Estimated by a model fitted to DFT

[surrogate r2SCAN+rVV10] film of Pnma platinum monogermanide (001) on R-3m strontium orthovanadate (01-12) (remark: this method failed a lab check: work of separation): separation work = 0.97 J/m2